Estimated by a model fitted to DFT

We ran surrogate r²SCAN+rVV10 on the zirconium(0001)/hafnium disilicide (101) interface (remark: this method has passed no lab check, and failed one on pairs that react) and found that its work of separation W$_{sep}$ is 3.46 J/m2.

We ran surrogate r²SCAN+rVV10 on Fd$\bar{3}$m zinc gallate (100) covered by P4/mmm platinum manganese (001) (remark: this method failed a lab check: work of separation) and found that its work of separation W$_{sep}$ is 2.93 J/m2.

We ran surrogate r²SCAN+rVV10 on Pnma titanium monosilicide (210) covered by P$\bar{6}$m2 LiPd(0001) and found that its work of separation W$_{sep}$ is 3.02 J/m2.

We ran surrogate r²SCAN+rVV10 on the Cu$_3$Au(111)/YB-terminated yttrium diboride (11$\bar{2}$1) interface (remark: this method has passed no lab check, and failed one on pairs that react) and found that its work of separation W$_{sep}$ is 2.79 J/m2.

When Cmmm BiTi$_8$O$_7$(010) covered by Pnma titanium monoboride (101) is calculated with surrogate r²SCAN+rVV10, the work of separation W$_{sep}$ is 3.61 J/m2.

We ran surrogate r²SCAN+rVV10 on Pm$\bar{3}$m Ti$_3$AlC(100) covered by P6$_3$/mmc chromium aluminum carbide (0001) and found that its work of separation W$_{sep}$ is 4.73 J/m2.

When Pm$\bar{3}$m VIr$_3$(100) covered by Fm$\bar{3}$m ytterbium(111) is calculated with surrogate r²SCAN+rVV10, the work of separation W$_{sep}$ is 3.32 J/m2.

We ran surrogate r²SCAN+rVV10 on P6$_3$/mmc BaAgP(0001) covered by I4/mmm indium(101) (remark: this method failed a lab check: work of separation) and found that its work of separation W$_{sep}$ is 0.63 J/m2.

When Pmmn Ag3Sn(100) on P63/mmc BN(0001) is calculated with surrogate r²SCAN+rVV10 (remark: this method failed a lab check: work of separation), the work of separation W$_{sep}$ is 0.42 J/m2.

When Pm$\bar{3}$m MgAu(100) covered by Cmcm titanium disilicide (010) is calculated with surrogate r²SCAN+rVV10, the work of separation W$_{sep}$ is 2.32 J/m2.

When Cmcm nickel monoboride (010) covered by I4/mmm indium(110) is calculated with surrogate r²SCAN+rVV10, the work of separation W$_{sep}$ is 1.88 J/m2.

We ran surrogate r²SCAN+rVV10 on Fm$\bar{3}$m cesium fluoride (100) covered by Fm$\bar{3}$m lead selenide (110) and found that its work of separation W$_{sep}$ is 0.27 J/m2.

When I4/mcm ditantalum boride (001) covered by P4/mmm iron platinum (001) is calculated with surrogate r²SCAN+rVV10, the work of separation W$_{sep}$ is 5.32 J/m2.

When the yttrium(0001)/Hf-terminated strontium hafnate (101) interface is calculated with surrogate r²SCAN+rVV10 (remark: this method failed a lab check: a work of adhesion's change between two substrates), the work of separation W$_{sep}$ is 1.79 J/m2.

When P4$_2$/mnm magnesium fluoride (100) covered by P$\bar{6}$2m tantalum nitride (10$\bar{1}$1) is calculated with surrogate r²SCAN+rVV10 (remark: this method failed a lab check: work of separation), the work of separation W$_{sep}$ is 0.94 J/m2.

When Pbam Ti$_9$Se$_2$(010) covered by P$\bar{6}$2m Pd$_2$Ge(10$\bar{1}$0) is calculated with surrogate r²SCAN+rVV10, the work of separation W$_{sep}$ is 3.06 J/m2.

We ran surrogate r²SCAN+rVV10 on Re(0001) on TiSi-ended Ti5Si3(10−11) (Mn5Si3 structure) (remark: this method has passed no lab check, and failed one on pairs that react) and found that its work of separation W$_{sep}$ is 3.97 J/m2.

When I4/mmm In(110) on Fm-3m HfN(100) is calculated with surrogate r²SCAN+rVV10, the work of separation W$_{sep}$ is 1.37 J/m2.

We ran surrogate r²SCAN+rVV10 on Pm$\bar{3}$m NbRh$_3$(110) covered by Pm$\bar{3}$n V$_3$Ge(110) and found that its work of separation W$_{sep}$ is 6.17 J/m2.

When P4/mmm iron palladium (101) covered by Im$\bar{3}$m tungsten(111) is calculated with surrogate r²SCAN+rVV10, the work of separation W$_{sep}$ is 4.03 J/m2.

When I$\bar{4}$2d silver aluminum selenide (103) covered by Pnma tin monosulfide (100) is calculated with surrogate r²SCAN+rVV10, the work of separation W$_{sep}$ is 0.34 J/m2.

We ran surrogate r²SCAN+rVV10 on I4/mmm NbPd3(001) on Fm-3m NdTe(100) and found that its work of separation W$_{sep}$ is 2.34 J/m2.

We ran surrogate r²SCAN+rVV10 on I$\bar{4}$2d cadmium silicon arsenide (101) covered by F$\bar{4}$3m copper(I) iodide (110) and found that its work of separation W$_{sep}$ is 0.38 J/m2.

When R3m MoS2(0001) on P63/mmc SrAgP(0001) is calculated with surrogate r²SCAN+rVV10, the work of separation W$_{sep}$ is 0.83 J/m2.